1. Co₂FePtO₆ (space group No. 146): ML-r2SCAN+U bulk modulus 214 GPa
2. WVRhAl (space group No. 216): ML-r2SCAN bulk modulus 231 GPa
3. Li₃GaC₃ (space group No. 164): ML-r2SCAN+rVV10 bulk modulus 65 GPa
4. Rb3Mg2NpS6 (space group C2/m): ML-r2SCAN+rVV10 bulk modulus 43.8 GPa
5. V₃SnO₆ (space group No. 146): ML-r2SCAN bulk modulus 139 GPa
6. LaFe2Cu3 (space group Cmmm): ML-r2SCAN bulk modulus 105 GPa
7. Pr₂MoO₅Br₂ (space group No. 12): ML-r2SCAN+rVV10 bulk modulus 64 GPa
8. Th₂Au₂Sn (space group No. 127): ML-r2SCAN bulk modulus 103 GPa
9. Cu₆Mo₅O₁₄(CO₄) (space group No. 2): ML-r2SCAN+U bulk modulus 59 GPa
10. ZrNi4B4 (space group P42/nmc): ML-r2SCAN bulk modulus 252 GPa
11. TiBeCu2S5 (space group R3m): ML-r2SCAN bulk modulus 81 GPa
12. GdTi(BO₃)₂ (space group No. 2): ML-r2SCAN bulk modulus 152 GPa
13. TmPtGa (space group No. 189): ML-r2SCAN bulk modulus 127 GPa
14. Ba3Cr2O8 (space group C2/c): ML-r2SCAN+U bulk modulus 71 GPa
15. Tl₂Sn(PO₄)₂ (space group No. 147): ML-r2SCAN bulk modulus 38.6 GPa
16. NaBeAlZnO₄ (space group No. 1): ML-r2SCAN+rVV10 bulk modulus 138 GPa